Machine-learning estimates, not calculations

{"compound": "Ta₃Al₂C(100) (P4₁32)/Sc₂O₃(100) (Ia3̄) interface", "method": "ML-r2SCAN+rVV10", "remark": "this method failed a lab check: work of separation", "interface separation energy [J m⁻²]": 2.6}
{"compound": "Pm-3m LaAlO3(110) on Pnma YAlO3(100)", "method": "ML-r2SCAN+rVV10", "interface separation energy [J m⁻²]": 3.8}
{"compound": "RuGa₂(001) (Fddd)/GaAs(100) (F4̄3m) interface", "method": "ML-r2SCAN+rVV10", "interface separation energy [J m⁻²]": 1.8}
{"compound": "TaMoN(001) (P4/nmm)/AlP(110) (F4̄3m) interface", "method": "ML-r2SCAN+rVV10", "remark": "this method failed a lab check: work of separation", "interface separation energy [J m⁻²]": 1}
{"compound": "In(101) (I4/mmm)/GdScO₃(001) (Pnma) interface", "method": "ML-r2SCAN+rVV10", "remark": "this method failed a lab check: work of separation", "interface separation energy [J m⁻²]": 0.8}
{"compound": "Fm-3m HoAs(100) on P-31m Ta2N(10-10)", "method": "ML-r2SCAN+rVV10", "interface separation energy [J m⁻²]": 2.2}
{"compound": "Pm-3m Sc3InN(100) on Pm-3m TiTc(100)", "method": "ML-r2SCAN+rVV10", "interface separation energy [J m⁻²]": 5}
{"compound": "C2/m AlNbO4(20-1) on P42/mnm TiO2(100)", "method": "ML-r2SCAN+rVV10", "interface separation energy [J m⁻²]": 0.7}
{"compound": "R-3m HgIn(01-12) on Pnma IrSi(011)", "method": "ML-r2SCAN+rVV10", "interface separation energy [J m⁻²]": 1.8}
{"compound": "Y₄C₅(010) (Pbam)/Sc₂C(0001) (P3̄m1) interface", "method": "ML-r2SCAN+rVV10", "interface separation energy [J m⁻²]": 3}
{"compound": "P4/mmm MnGa(001) on Fm-3m PbS(100)", "method": "ML-r2SCAN+rVV10", "remark": "this method failed a lab check: work of separation", "interface separation energy [J m⁻²]": 1.8}
{"compound": "Pmmn Ag3Sn(001) on Fm-3m ZrC(100)", "method": "ML-r2SCAN+rVV10", "interface separation energy [J m⁻²]": 1.6}
{"compound": "Pm-3m LaSn3(110) on Fd-3m Ge(110)", "method": "ML-r2SCAN+rVV10", "remark": "this method failed a lab check: work of separation", "interface separation energy [J m⁻²]": 1.6}
{"compound": "GaS(0001) (P6₃/mmc)/ThCu₂P₂(0001) (P3̄m1) interface", "method": "ML-r2SCAN+rVV10", "interface separation energy [J m⁻²]": 0.4}
{"compound": "Ta₂Si(101) (I4/mcm)/HoN(100) (Fm3̄m) interface", "method": "ML-r2SCAN+rVV10", "remark": "this method failed a lab check: work of separation", "interface separation energy [J m⁻²]": 2.6}
{"compound": "Fm-3m Pd(100) on P4/nmm PrOCl(001)", "method": "ML-r2SCAN+rVV10", "remark": "this method failed a lab check: work of separation", "interface separation energy [J m⁻²]": 0.8}
{"compound": "CuAu(110) (P4/mmm)/Gd₂BiO₂(001) (I4/mmm) interface", "method": "ML-r2SCAN+rVV10", "interface separation energy [J m⁻²]": 2.6}
{"compound": "KBr(100) (Fm3̄m)/AgCl(110) (Fm3̄m) interface", "method": "ML-r2SCAN+rVV10", "interface separation energy [J m⁻²]": 0.4}
{"compound": "Nb₄O₅(201) (P4₂/nmc)/SrGa₂Te₄(010) (Cccm) interface", "method": "ML-r2SCAN+rVV10", "remark": "this method failed a lab check: work of separation", "interface separation energy [J m⁻²]": 1.1}
{"compound": "Pm-3m TiRe(110) on I4/mcm TiSb2(110)", "method": "ML-r2SCAN+rVV10", "interface separation energy [J m⁻²]": 3.4}
{"compound": "Ac(110) (Fm3̄m)/CoGe₂(111) (Cmce) interface", "method": "ML-r2SCAN+rVV10", "interface separation energy [J m⁻²]": 2.7}
{"compound": "Pd(001) on top of B-terminated aluminium diboride-type MgB₂(0001)", "method": "ML-r2SCAN+rVV10", "remark": "this method has passed no lab check, and failed one on pairs that react", "work of interfacial separation per unit area [J m⁻²]": 4.4}
{"compound": "YH₂(111) (Fm3̄m)/KInTe₂(211) (I4/mcm) interface", "method": "ML-r2SCAN+rVV10", "remark": "this method failed a lab check: work of separation", "interface separation energy [J m⁻²]": 0.9}
{"compound": "LaLuO₃(100) (Pnma)/Na₂S(110) (Fm3̄m) interface", "method": "ML-r2SCAN+rVV10", "interface separation energy [J m⁻²]": 0.9}
{"compound": "LaH₂(111) (Fm3̄m)/Nb₅Se₄(100) (I4/m) interface", "method": "ML-r2SCAN+rVV10", "interface separation energy [J m⁻²]": 1.1}
{"compound": "CoSi₂(111) (Fm3̄m)/TaNi₂(110) (I4/mmm) interface", "method": "ML-r2SCAN+rVV10", "interface separation energy [J m⁻²]": 4.2}
{"compound": "Fm-3m Co(110) on Fm-3m Al(110)", "method": "ML-r2SCAN+rVV10", "interface separation energy [J m⁻²]": 4.1}
{"compound": "WN(101̄0) (P6̄m2)/LaCd(111) (Pm3̄m) interface", "method": "ML-r2SCAN+rVV10", "interface separation energy [J m⁻²]": 2.2}
{"compound": "Al₃Sc(111) on top of ruthenium diboride-type RuB₂(210)", "method": "ML-r2SCAN+rVV10", "remark": "this method has passed no lab check, and failed one on pairs that react", "work of interfacial separation per unit area [J m⁻²]": 3.1}
{"compound": "MoP(101̄1) (P6̄m2)/Cu(110) (Fm3̄m) interface", "method": "ML-r2SCAN+rVV10", "interface separation energy [J m⁻²]": 3.1}
{"compound": "Al(001) on top of K-terminated cubic perovskite-type KMgF₃(001)", "method": "ML-r2SCAN+rVV10", "remark": "this method failed a lab check: a work of adhesion's change between two substrates", "work of interfacial separation per unit area [J m⁻²]": 0.3}
{"compound": "P4/nmm ZrSiS(001) on Fd-3m Bi2Ir2O7(100)", "method": "ML-r2SCAN+rVV10", "interface separation energy [J m⁻²]": 1}